formula  method  remark  result
TiO₂ (101) [I4₁/amd]/TiO₂ (100) [P4₂/mnm] interface  ML-r²SCAN+rVV10  this method failed a lab check  work of separation 0.88 J/m2
junction between AlAsSb (Sb fraction 0.75) and Cd₀.₅Mg₀.₅S₀.₃₁₂₅Se₀.₃₁₂₅Te₀.₃₇₅, strained to GaSb (001)  ML-HSE06+SOC  this method failed a lab check  valence band discontinuity ΔEv (positive if higher in AlAs₀.₂₅Sb₀.₇₅) 1.06 eV